Surrogate-model predictions

{"formula": "film of Hf(0001) on VSi-terminated V3Si(001) (A15 structure)", "xc": "ML-estimated r2SCAN+rVV10", "remark": "this method has passed no lab check, and failed one on pairs that react", "work of separation [J/m²]": 4.3}
{"formula": "P6_3/mmc GaS(0001) on a P2_1/m ZrS3(001) substrate", "xc": "ML-estimated r2SCAN+rVV10", "work of separation [J/m²]": 0.2}
{"formula": "F-43m BeS(110) on R-3 La4Ti3O12(0001)", "xc": "ML-estimated r2SCAN+rVV10", "work of separation [J/m²]": 0.5}
{"formula": "P6/mmm CoSn(10-10) on a P6_3/mmc Cd(10-10) substrate", "xc": "ML-estimated r2SCAN+rVV10", "work of separation [J/m²]": 1.9}
{"formula": "Fm-3m Fe3Si(110) on a Fm-3m Mg2Si(111) substrate", "xc": "ML-estimated r2SCAN+rVV10", "remark": "this method failed a lab check: work of separation", "work of separation [J/m²]": 1.7}
{"formula": "Pm-3m YMg(111) on a P-6m2 InSe(0001) substrate", "xc": "ML-estimated r2SCAN+rVV10", "remark": "this method failed a lab check: work of separation", "work of separation [J/m²]": 2.3}
{"formula": "I4/mmm K2MgH4(001) on a P6_3/mmc MnTe(10-10) substrate", "xc": "ML-estimated r2SCAN+rVV10", "work of separation [J/m²]": 0.3}
{"formula": "P6_3/mmc Zr3Al3C5(0001) on a Cmcm Pd3S(001) substrate", "xc": "ML-estimated r2SCAN+rVV10", "work of separation [J/m²]": 3.3}
{"formula": "P4/mbm Nb3B2(110) on a Pm-3m HoHg(111) substrate", "xc": "ML-estimated r2SCAN+rVV10", "work of separation [J/m²]": 3.4}
{"formula": "Pm-3m PdCu3(111) on R-3m Sb(0001)", "xc": "ML-estimated r2SCAN+rVV10", "work of separation [J/m²]": 1.5}
{"formula": "Fm-3m HgF2(110) on an I4/mmm Bi2O2Se(103) substrate", "xc": "ML-estimated r2SCAN+rVV10", "work of separation [J/m²]": 1.2}
{"formula": "P4/mbm V3B2(201) on a P4/mmm NbIr(101) substrate", "xc": "ML-estimated r2SCAN+rVV10", "work of separation [J/m²]": 5.1}
{"formula": "I-42d CuInSe2(103) on Pnnm FeAs2(010)", "xc": "ML-estimated r2SCAN+rVV10", "work of separation [J/m²]": 0.9}
{"formula": "P6_3/mmc SrCuAs(0001) on a P6_3/mmc Li3P(10-10) substrate", "xc": "ML-estimated r2SCAN+rVV10", "work of separation [J/m²]": 1.2}
{"formula": "P6_3/mmc Cd(10-10) on a P6/mmm ScB2(10-11) substrate", "xc": "ML-estimated r2SCAN+rVV10", "work of separation [J/m²]": 1.8}
{"formula": "P2_13 PtAl(100) on a Pn-3m Ag2O(100) substrate", "xc": "ML-estimated r2SCAN+rVV10", "remark": "this method failed a lab check: work of separation", "work of separation [J/m²]": 3.2}